Machine-learning estimates, not calculations

Crystal	System	Theory	Result
2H-MoS2	nearest-neighbour configuration of one Ta atom in place of a host Mo atom and one Cu atom in an interstitial position	surrogate HSE06	Fermi-level-dependent binding energy at mid-gap 0.51 eV
α-quartz SiO2	interstitial Fe next to interstitial Li	estimated HSE06	neutral-state association energy 1.2 eV